Task: estimate the ML-PBEsol + SOC result for Ti₅Be₄Ga₁₀Rh₆ [P6/mmm].
Answer: resistivity at 300 K 74 μΩ cm

Task: estimate the ML-r²SCAN result for Ba₃In₅ [P6₃/mmc].
Answer: resistivity at 300 K 109 μΩ cm

Q: What does ML-r²SCAN give for BaLaSn₄ [P6/mmm]?
A: The resistivity at 300 K is 59 μΩ cm.

Q: What does ML-PBEsol give for YbGa [Pm-3m]?
A: The resistivity at 300 K is 14.5 μΩ cm.